A machine-learned model estimated all of the following values to approximate the stated functional; they are not calculations or measurements. Some random noise has been added.

Estimated relaxed interfacial work of separation for Rh(001) on tetragonal zirconia-type HfO2(001) with 9.4e14 F atoms per square centimetre trapped beneath the film (remark: not checked against measurements) (ML-r2SCAN): 1.2 J/m2.
ML-r2SCAN+rVV10 puts the relaxed separation work (lower of the values for leaving the impurity on the film or on the substrate) for the CuZn(110)/rock salt-type ZrN(001) junction incorporating C at 9.5 atoms per nm² (remark: this method has passed no lab check, and failed one on pairs that react) at 1.84 J/m².
The ML-HSE06 prediction for the pair binding strength (energy by which the neutral pair lies below its separate neutral constituents) of a complex of an empty O lattice site and an interstitial Zn atom at nearest-neighbour separation in HfZrO4 is about 1.76 eV.
The association energy (energy released on pairing, with all species neutral) that ML-HSE06 assigns to one Co atom in an interstitial position in the first coordination shell of Fe on the Zn sublattice in ZnTe (F-43m) is about 1.69 eV.
Within ML-HSE06, the binding energy (neutral pair relative to its separate neutral parts, positive if bound) for the 1NN complex of the Zn-on-Ge substitution with Na at a site normally held by Si in SiGe, ordered as zinc blende (the real alloy is random) comes to 1.3 eV.
What does ML-r2SCAN give for the segregation energy of the Be_Si substitutional defect placed at the TiC-on-Si(111) interface (remark: an idealized interface)? -2.16 eV.
This section concerns an extra Mn atom between lattice sites and a single Ag interstitial on neighbouring sites in SnO2 (P42/mnm), whose binding energy (neutral pair relative to its separate neutral parts, positive if bound) in ML-HSE06 is 0.1 eV.
For a single Au interstitial at an interface site in the ZrGe2/Si(001) stack (remark: an idealized interface), ML-r2SCAN gives the interface segregation energy as about -2.0 eV.
Using ML-HSE06, we find that the neutral-state binding energy for a single Sc atom replacing Ge and the O_Ge substitutional defect in adjacent positions in the SiGe, ordered as zinc blende (the real alloy is random) lattice is 3.2 eV.
In this work, the relaxed film-substrate work of separation for an interface holding F impurities at 5.2e14 cm⁻² between TiN(001) and MoB(112) (α-MoB structure) (remark: not checked against measurements) at the ML-r2SCAN level is 0.4 J/m².
The value we adopt for the ML-HSE06 binding energy (separated minus paired, all defects neutral) of the Cu_i defect paired with P substituting for Si at nearest-neighbour distance in SiGe (F-43m) is 0.6 eV.
